Estimated by a model fitted to DFT

β-gallium oxide, Mn-H pair (Mn_Ga–H_i)
functional: ML-HSE06
remark: shallow levels aren't counted
ε(+/2+) − Ev: 1.24 eV

beta-silicon nitride (P63/m, #176), Sc-Sr pair (ScSi–SrSi)
functional: estimated HSE06
E_bind for (Sc_Si–Sr_Si)^{2-} from Sc_Si^{-} + Sr_Si^{-} (> 0 is attractive): -0.14 eV

diamond cubic Si (Fd-3m), vanadium (V, which isn't a vacancy) on Si's site next to Zn on Si's site
functional: ML-estimated HSE06
E_bind for (vanadium_Si–Zn_Si)^{0} from vanadium_Si^{+} + Zn_Si^{-} (> 0 is attractive): 1.31 eV

hexagonal boron nitride, B-Cl pair (B_i–Cl_i)
functional: ML-predicted HSE06
E_bind for neutral pair from neutral constituents (> 0 is attractive): 3.43 eV

bulk 2H-tungsten diselenide (P63/mmc, #194), Ca_i diffusion, q = +2
functional: ML-estimated HSE06
migration barrier: 1.4 eV

sphalerite-type cadmium telluride, Br-I pair (BrTe–ITe)
functional: ML-predicted HSE06
remark: shallow levels aren't counted
ε(0/2+) − Ev: 1.46 eV

tetragonal tin monoxide, Ge-Mg pair (GeSn–MgSn)
functional: estimated HSE06
E_bind for EF at the VBM (> 0 is attractive): 0.08 eV

BeO (P63mc), As migration by the interstitial mechanism, wurtzite, charge +3
functional: ML-r2SCAN
migration barrier: 2.1 eV

diamond-cubic germanium (Fd-3m, #227), In-Ti pair (InGe–TiGe)
functional: ML-estimated HSE06
E_bind for neutral pair from neutral constituents (> 0 is attractive): 0.02 eV

wurtzite GaN (P63mc), Si on Ga's site next to interstitial O
functional: ML-estimated HSE06
E_bind for (Si_Ga–O_i)^{+} from Si_Ga^{+} + O_i^{0} (> 0 is attractive): 0.29 eV

zircon-type hafnium silicate, K-P pair (KSi–PO)
functional: surrogate HSE06
remark: shallow levels aren't counted
ε(2−/0) − Ev: 3.67 eV

monoclinic IGZO (P2/m, #10), La-Sn pair (LaIn–SnZn), ordered arrangement of the alloy atoms
functional: ML-HSE06
E_bind for (La_In–Sn_Zn)^{2+} from La_In^{0} + Sn_Zn^{2+} (> 0 is attractive): 0.05 eV

orthorhombic disilicon dinitride oxide (Cmc21, #36), Cd_i diffusion, q = 0
functional: ML-estimated r2SCAN
migration barrier: 0.56 eV

hexagonal lanthanum oxide, Nb-Y pair (NbLa–YLa)
functional: ML-HSE06
remark: shallow levels aren't counted
ε(−/0) − Ev: 4.93 eV

rutile tin dioxide (P42/mnm, #136), Fe_i diffusion, q = +1
functional: ML-r2SCAN
migration barrier: 0.36 eV

cubic boron arsenide (F-43m, #216), Y-Mn pair (Y_B–Mn_i)
functional: ML-estimated HSE06
E_bind for (Y_B–Mn_i)^{0} from Y_B^{0} + Mn_i^{0} (> 0 is attractive): 0.25 eV

zinc-blende ZnS, N-Cr pair (N_S–Cr_i)
functional: ML-HSE06
E_bind for (N_S–Cr_i)^{-} from N_S^{-} + Cr_i^{0} (> 0 is attractive): 0.52 eV

4H-silicon carbide (P63mc, #186), Ni_i diffusion, q = +1
functional: ML-r2SCAN
migration barrier: 1.38 eV

monoclinic zirconia, N-N pair (N_O–N_i)
functional: ML-estimated HSE06
E_bind for Fermi level at the host's own trapped hole's level (> 0 is attractive): -1.37 eV

zinc-blende gallium antimonide, Se-N pair (Se_Sb–N_i)
functional: estimated HSE06
E_bind for EF at midgap (> 0 is attractive): 0.71 eV

α-quartz SiO2 (P3221), Br on O's site next to interstitial O
functional: ML-predicted HSE06
E_bind for neutral pair from neutral constituents (> 0 is attractive): 4.15 eV

cuprite cuprous oxide (Pn-3m, #224), N_i diffusion, q = -1
functional: ML-HSE06
migration barrier: 1.15 eV

wurtzite aluminum nitride (P63mc, #186), Sb_i diffusion, q = +3
functional: ML-predicted r2SCAN
migration barrier: 2.14 eV

rutile GeO2 (P42/mnm), F on O's site next to interstitial Li
functional: ML-estimated HSE06
E_bind for (F_O–Li_i)^{2+} from F_O^{+} + Li_i^{+} (> 0 is attractive): -0.32 eV